Estimated by a model fitted to DFT

β-Si3N4 (P63/m), extra, interstitial Na atom beside substitutional P on the Si sublattice | ML-predicted HSE06 | Fermi-level-dependent binding energy at the valence band's top: -0.65 eV
zircon, ZrSiO4, Hf_Si-V_Zr complex | estimated HSE06 | charge-conserving binding energy for Hf_Si(0) + v_Zr(+1) → Hf_Si–v_Zr(+1): 1.05 eV
bixbyite Sc2O3, Be at a Sc site next to substitutional P on the O sublattice | estimated HSE06 | binding energy (positive if they attract) (Be_Sc(-1) + P_O(+1) → Be_Sc–P_O(0)): 1.83 eV
BeO, Ta in interstitial configuration [+5], wurtzite | estimated r2SCAN | migration barrier: 3.39 eV
zinc-blende GaAs, interstitial Cl and the Li interstitial on neighbouring sites | estimated HSE06 | neutral complex dissociation energy: 1.27 eV
zinc-blende GaSb (F-43m), As on Sb's site next to interstitial vanadium (V, which isn't a vacancy) | ML-predicted hybrid DFT (HSE06) | binding energy of the complex for neutral pair from neutral constituents (positive if bound): 0.21 eV
hexagonal BN, nearest-neighbor pair of interstitial Li and a Mg_B substitution | estimated HSE06 (remark: shallow levels aren't counted) | location of ε(+1/0) above the valence band edge: 0.96 eV
4H-SiC, single Ca atom replacing C adjacent to the F interstitial | surrogate HSE06 | association energy for Ca_C(+1) + F_i(-1) → Ca_C–F_i(0): 2.06 eV
rhombohedral perovskite LaAlO3, Ni_Al substitutional defect adjacent to the Ca_La substitutional defect | ML-predicted HSE06 | binding energy for E_F pinned at the conduction band's bottom: -0.08 eV
NiSi2, W_Si–V_Si pair, fluorite-type | ML-r2SCAN | rate-limiting migration barrier: 2 eV
rutile SnO2, Ba on Sn's site next to interstitial K | ML-estimated HSE06 | binding energy of the complex formed via Ba_Sn(-2) + K_i(+1) → Ba_Sn–K_i(-1): 1.13 eV
monoclinic HfO2, single Cu interstitial and the F-on-O substitution side by side | ML-predicted HSE06 | binding energy at E_F = mid-gap: -0.09 eV
zinc-blende AlAs (F-43m), Re_Al-Be_i complex | ML-HSE06 (remark: shallow levels aren't counted) | transition level above valence band (+2/+1): 0.97 eV
diamond, interstitial Be in charge state +2 | ML-predicted r2SCAN | kinetic barrier to long-range diffusion: 1.3 eV
silicon, single Si vacancy adjacent to interstitial Na | ML-predicted HSE06 | binding energy of the pair in charge state -1: 1.32 eV
garnet Y3Al5O12, Br on interstitial sites with charge -1 | ML-r2SCAN | migration barrier: 0.97 eV
ceria (CeO2) (Fm-3m), vacant O site and substitutional Ti on the Ce site on neighbouring sites | ML-predicted HSE06 | charge-conserving binding energy for Ti_Ce(+1) + v_O(+2) → Ti_Ce–v_O(+3): 0.5 eV
monoclinic Ga2O3, 1NN complex of Mo at a site normally held by Ga with Be at a site normally held by Ga | surrogate HSE06 | binding energy evaluated at the host's own trapped hole's level: 0.13 eV
monoclinic ZrO2, complex of C at a Zr site and a Fe_Zr substitution | ML-estimated HSE06 | E_B (neutral): 0.54 eV
InGaZnO4 (P2/m), Cd_Zn substitutional defect and a single Si atom replacing Ga side by side, an ordered alloy | ML-predicted HSE06 | E_B (neutral): 0.14 eV
cuprite Cu2O, interstitial F next to interstitial H | ML-HSE06 (remark: shallow levels aren't counted) | transition level for 0/-1 relative to the VBM: 1.73 eV
zinc-blende ZnS (F-43m), substitutional Ga on the Zn site and an interstitial Li atom on neighbouring sites | ML-predicted HSE06 | neutral binding energy: 1.32 eV
rhombohedral YOF, +2 state of the interstitial Zr atom | ML-predicted r2SCAN | kinetic barrier to long-range diffusion: 1.76 eV
α-Al2O3, S substituting for O in the first coordination shell of N on the O sublattice | estimated HSE06 | binding energy (positive if they attract) (N_O(0) + S_O(+1) → N_O–S_O(+1)): 1.54 eV
hexagonal La2O3 (P-3m1), single Zn atom replacing La immediately neighbouring Cu at an interstitial site | estimated HSE06 | association energy for Zn_La(0) + Cu_i(+2) → Zn_La–Cu_i(+2): 1.07 eV
2H-MoS2 (P63/mmc), Br occupying one S site adjacent to Ta on the Mo sublattice | ML-HSE06 | neutral binding energy: 1.99 eV
wurtzite GaN (P63mc), Fe interstitial beside substitutional Se on the N sublattice | ML-predicted HSE06 | energy lowering upon pairing, Se_N(+1) + Fe_i(0) → Se_N–Fe_i(+1): 0.1 eV
HfZrO4 (Pc), interstitially diffusing Si in the +2 charge state, ordered ferroelectric | surrogate r2SCAN | long-range migration barrier: 1.65 eV
MgO (Fm-3m), As migration by the vacancy mechanism, rock-salt, on Mg's site, paired with a vacancy of Mg, charge -1 | surrogate r2SCAN | long-range migration barrier: 2.52 eV
zinc-blende CdTe, Cl_Te-Be_i complex | ML-HSE06 | binding energy for Cl_Te(+1) + Be_i(+2) → Cl_Te–Be_i(+3): -0.5 eV
cubic Y2O3, Mo occupying one Y site and substitutional Zr on the Y site on neighbouring sites | ML-predicted HSE06 (remark: shallow levels aren't counted) | ε(+2/+1) referenced to the valence band edge: 3.73 eV
2H-WS2 (P63/mmc), Re on W's site next to interstitial vanadium (V, which isn't a vacancy) | ML-predicted HSE06 hybrid DFT | pair binding energy (energy cost of separating the pair) for p-type limit, E_F = E_v: -0.81 eV